Surrogate-model predictions

HfIr<sub>3</sub> (110) on top of MgAl<sub>2</sub>O<sub>4</sub> (100)
functional: surrogate r2SCAN+rVV10
remark: this method failed a lab check: work of separation
work of separation: 2.72 J/m²

In (001) on top of LaTe (100)
functional: surrogate r2SCAN+rVV10
work of separation: 1.24 J/m²

SrPd<sub>5</sub> (0001) on top of BaCl<sub>2</sub> (001)
functional: surrogate r2SCAN+rVV10
remark: this method failed a lab check: work of separation
work of separation: 0.77 J/m²

Pd (100) on top of Bi<sub>2</sub>TeO<sub>6</sub> (010)
functional: surrogate r2SCAN+rVV10
remark: this method failed a lab check: work of separation
work of separation: 1.55 J/m²

Mo<sub>3</sub>Ge (111) on top of Ti<sub>2</sub>N (110)
functional: surrogate r2SCAN+rVV10
work of separation: 4.72 J/m²

Pt (100) on top of Fe<sub>3</sub>C (110)
functional: surrogate r2SCAN+rVV10
work of separation: 4.81 J/m²

Mo<sub>5</sub>Si<sub>3</sub> (100) on top of Zr<sub>3</sub>GeO<sub>8</sub> (001)
functional: surrogate r2SCAN+rVV10
remark: this method failed a lab check: work of separation
work of separation: 1.56 J/m²

BaMoO<sub>3</sub> (110) on top of Ga<sub>2</sub>Se<sub>3</sub> (010)
functional: surrogate r2SCAN+rVV10
remark: this method failed a lab check: work of separation
work of separation: 1.07 J/m²

V(110) on Ga2O3(010) (β-gallia structure)
functional: surrogate r2SCAN+rVV10
remark: this method failed a lab check: a work of adhesion's change between two substrates
work of separation: 3.91 J/m²

Fm-3m Pd(100) on Fd-3m ZnRh2O4(100)
functional: surrogate r2SCAN+rVV10
remark: this method failed a lab check: work of separation
work of separation: 2.14 J/m²

LiZn (110) on top of Sc<sub>2</sub>S<sub>3</sub> (001)
functional: surrogate r2SCAN+rVV10
remark: this method failed a lab check: work of separation
work of separation: 1.26 J/m²

Bi<sub>2</sub>Al<sub>4</sub>O<sub>9</sub> (010) on top of Sb<sub>2</sub>Se<sub>3</sub> (100)
functional: surrogate r2SCAN+rVV10
work of separation: 0.22 J/m²

Mo<sub>2</sub>C (101) on top of Pt<sub>2</sub>Si<sub>3</sub> (0001)
functional: surrogate r2SCAN+rVV10
work of separation: 3.66 J/m²

Ti (10-11) on top of VB<sub>2</sub> (10-11)
functional: surrogate r2SCAN+rVV10
work of separation: 4.96 J/m²

VNi<sub>3</sub> (112) on top of Na<sub>2</sub>O (111)
functional: surrogate r2SCAN+rVV10
remark: this method failed a lab check: work of separation
work of separation: 0.7 J/m²

Fd-3m YRh2(110) on Cmcm YSi(001)
functional: surrogate r2SCAN+rVV10
work of separation: 3.07 J/m²